These calculated values have been blurred a little, so none is exact

Compound	Space group	System	Theory	Remark	Result
sapphire (Al2O3)	-	nearest-neighbor pair of a C_O substitution and C replacing an O atom	approximate HSE06	C_O–C_O(-4) may not be converged; a level of C_O–C_O may be missing	defect-pair binding energy for C_O(-2) + C_O(-2) → C_O–C_O(-4) -0.32 eV
monoclinic HfO2	-	Ti_Hf substitution beside F on the O site	approximate HSE06	-	charge-neutral pair binding energy 1.81 eV
hexagonal La2O3	-	yttrium on the lanthanum site beside fluorine replacing an oxygen atom	approximate HSE06	a level of F_O(0) may be missing	neutral-state association energy 0.22 eV
4H-SiC	-	S on the C sublattice as a nearest neighbour of one Ge atom in place of a host Si atom	approximate HSE06	-	binding energy (positive if they attract) (Fermi level at mid-gap) 0.08 eV
monoclinic ZrO2	P21/c	Ge on Zr's site next to interstitial F	approximate HSE06	Ge_Zr–F_i can rearrange into a lower defect; F_i can rearrange into a lower defect	binding energy (Fermi level at mid-gap) 0.33 eV
beta-Ga2O3	-	nearest-neighbour configuration of the O vacancy and the Mg_Ga substitutional defect	approximate HSE06	-	binding energy (positive if they attract) (Fermi level at mid-gap) 0.63 eV
c-In2O3	-	first-neighbour pair formed by substitutional Zr on the In site and W at a site normally held by In	approximate HSE06	-	pair binding energy for a Fermi level at mid-gap -0.53 eV
wurtzite GaN	-	Cd on Ga's site next to Cd on Ga's site	approximate HSE06	-	binding energy, neutral complex from neutral partners -0.44 eV
zinc-blende GaAs	-	As on Ga's site next to Mg on Ga's site	approximate HSE06	-	binding energy (positive if they attract) (between neutral defects) 1.38 eV
α-quartz SiO2	P3221	vacant O site beside Ge in place of one Si atom	approximate HSE06	the host may rearrange around Ge_Si–v_O(-2)	binding energy (positive if they attract) (Ge_Si(-1) + v_O(-1) → Ge_Si–v_O(-2)) 1.81 eV